Rough figures, taken from calculations and perturbed at random.

Within the approximate HSE06 approximation, the complex binding energy (positive means attraction) for neutral defects for a silicon–zinc defect pair (Si_{Ga}–Zn_{Ga}) in GaN takes the value about 3.34 eV.
In approximate HSE06, the complex binding energy (positive means attraction) for neutral defects associated with N on O's site next to interstitial Na in alpha-quartz SiO2 (P3221) is about 5.19 eV.
Turning to a nitrogen–vacancy defect pair (N_{As}–Va_{Ga}) in GaAs (remark: v_Ga can rearrange into a lower defect), the approximate HSE06 complex binding energy (positive means attraction) for neutral defects amounts to 0.35 eV.
In the case of a calcium–gallium defect pair (Ca_{Al}–Ga_{Al}) in sapphire (Al2O3), the complex binding energy (positive means attraction) for neutral defects from approximate HSE06 is about -0.2 eV.
The approximate HSE06 data give the complex binding energy (positive means attraction) for neutral defects for an aluminum–lithium defect pair (Al_{Hf}–Li_{i}) in monoclinic HfO2 (P21/c) as 6.06 eV.
Entry for an oxygen–hydrogen defect pair (O_{As}–H_{i}) in GaAs: approximate HSE06 complex binding energy (positive means attraction) for neutral defects = 3.0 eV.
Checked the approximate HSE06 complex binding energy (positive means attraction) for neutral defects for an aluminum–nitrogen defect pair (Al_{Si}–N_{O}) in sinoite (Si2N2O) and got about 0.53 eV.
With exchange and correlation described by approximate HSE06, the complex binding energy (positive means attraction) for neutral defects for a sulfur–hydrogen defect pair (S_{Ge}–H_{i}) in Ge is 1.98 eV.
What does approximate HSE06 give for the complex binding energy (positive means attraction) for neutral defects of Al on Ga's site next to Sn on Ga's site in wurtzite GaN (P63mc)? 0.16 eV.
For a tin–tin defect pair (Sn_{In}–Sn_{In}) in c-In2O3, we find the approximate HSE06 complex binding energy (positive means attraction) for neutral defects to be about -0.4 eV.
For a system consisting of Al on Ti's site next to Na on Sr's site in tetragonal SrTiO3 (I4/mcm) (remark: sensitive to the host's soft mode; the perfect host can distort, which the reference lacks; the host may rearrange around Al_Ti–Na_Sr(0)), the approximate HSE06 complex binding energy (positive means attraction) for neutral defects is 1.13 eV.
Checked the approximate HSE06 complex binding energy (positive means attraction) for neutral defects for a fluorine–vacancy defect pair (F_{O}–Va_{Y}) in cubic Y2O3 and got 4.30 eV.
Approximate HSE06 predicts the complex binding energy (positive means attraction) for neutral defects for a calcium–lithium defect pair (Ca_{Ga}–Li_{Ga}) in GaN (remark: the host may rearrange around Ca_Ga–Li_Ga(0)) to be about 1.5 eV.
For a system consisting of an oxygen–sulfur defect pair (O_{N}–S_{N}) in GaN, the approximate HSE06 complex binding energy (positive means attraction) for neutral defects is about -0.02 eV.
Result for a carbon–carbon defect pair (C_{O}–C_{O}) in ZrHfO4 (Pc, modeled as an ordered alloy) (remark: a level of C_O–C_O may be missing), approximate HSE06 level, complex binding energy (positive means attraction) for neutral defects: about 4.4 eV.
